Estimated by a model fitted to DFT

With estimated r2SCAN+rVV10, we obtain for hexagonal V$_{2}$GaC(0001) on a hexagonal Be(0001) substrate an ideal work of separation of 4.46 J/m2.
Calculations on orthorhombic Ir$_{2}$Si(001) on a monoclinic Pt$_{5}$Se$_{4}$(001) substrate with estimated r2SCAN+rVV10 yield an ideal work of separation of 2.02 J/m2.
With estimated r2SCAN+rVV10, we obtain for Fd-3m YPt2(100) on Fd-3m LaNi2(100) an ideal work of separation of 3.68 J/m2.
Calculations on the Ir(111)/δ-MoN-structured MoN(10$\bar{1}$1) interface with estimated r2SCAN+rVV10 (remark: this method has passed no lab check, and failed one on pairs that react) yield an ideal work of separation of 4.12 J/m2.
With estimated r2SCAN+rVV10, we obtain for Cmcm ScGe2(021) on F-43m AlAs(110) (remark: this method failed a lab check: work of separation) an ideal work of separation of 1.42 J/m2.
Calculations on P42/mnm RuO2(110) on P6/mmm LaZn5(11-21) with estimated r2SCAN+rVV10 yield an ideal work of separation of 2.9 J/m2.
Calculations on cubic Fe(100) on a cubic Co$_{2}$MnGe(111) substrate with estimated r2SCAN+rVV10 yield an ideal work of separation of 4.91 J/m2.
Calculations on P-3m1 PtTe2(0001) on R-3m Ba3Nb2O8(0001) with estimated r2SCAN+rVV10 (remark: this method failed a lab check: work of separation) yield an ideal work of separation of 0.3 J/m2.
Calculations on Au(001) on Mo2B(101) (CuAl2 structure) with estimated r2SCAN+rVV10 (remark: this method has passed no lab check, and failed one on pairs that react) yield an ideal work of separation of 3.44 J/m2.
With estimated r2SCAN+rVV10, we obtain for cubic UO$_{3}$(100) on a cubic KMgF$_{3}$(100) substrate an ideal work of separation of 0.68 J/m2.
With estimated r2SCAN+rVV10, we obtain for rhombohedral NaHoS$_{2}$(10$\bar{1}$4) on a cubic PtP$_{2}$(100) substrate an ideal work of separation of 1.06 J/m2.
With estimated r2SCAN+rVV10, we obtain for R-3m Bi2Te3(0001) on R-3m KLaO2(10-14) an ideal work of separation of 0.36 J/m2.
With estimated r2SCAN+rVV10, we obtain for P2/c YTaO4(001) on P21/m HfSe3(001) an ideal work of separation of 0.29 J/m2.
With estimated r2SCAN+rVV10, we obtain for tetragonal ZnSnP$_{2}$(110) on an orthorhombic PbZrO$_{3}$(100) substrate an ideal work of separation of 0.79 J/m2.
Calculations on orthorhombic MoP$_{2}$(010) on a tetragonal IrO$_{2}$(110) substrate with estimated r2SCAN+rVV10 yield an ideal work of separation of 2.34 J/m2.
With estimated r2SCAN+rVV10, we obtain for TiSi$_{2}$(001) (Fddd) on a trigonal SiO$_{2}$(10$\bar{1}$0) substrate (remark: this method failed a lab check: work of separation) an ideal work of separation of 2.51 J/m2.
Calculations on tetragonal V$_{5}$Si$_{3}$(110) on a cubic ThGe(100) substrate with estimated r2SCAN+rVV10 yield an ideal work of separation of 2.88 J/m2.
With estimated r2SCAN+rVV10, we obtain for P41212 TeO2(100) on R-3m RbDyO2(10-14) an ideal work of separation of 0.99 J/m2.
Calculations on hexagonal Ti$_{2}$AlC(0001) on a cubic Rb$_{2}$O(110) substrate with estimated r2SCAN+rVV10 (remark: this method failed a lab check: work of separation) yield an ideal work of separation of 2.01 J/m2.
Calculations on hexagonal Ru(0001) on an orthorhombic CsS(010) substrate with estimated r2SCAN+rVV10 (remark: this method failed a lab check: work of separation) yield an ideal work of separation of 1.28 J/m2.
With estimated r2SCAN+rVV10, we obtain for tetragonal TiAl$_{3}$(112) on a hexagonal AlTi$_{4}$N$_{3}$(0001) substrate an ideal work of separation of 4.11 J/m2.
With estimated r2SCAN+rVV10, we obtain for orthorhombic SrH$_{2}$(001) on a cubic CaO(100) substrate an ideal work of separation of 0.7 J/m2.
With estimated r2SCAN+rVV10, we obtain for Pm-3m ZrRu(110) on Pm-3m SrTl(110) an ideal work of separation of 2.16 J/m2.
With estimated r2SCAN+rVV10, we obtain for tetragonal MnF$_{2}$(100) on a hexagonal MoSe$_{2}$(0001) substrate an ideal work of separation of 0.28 J/m2.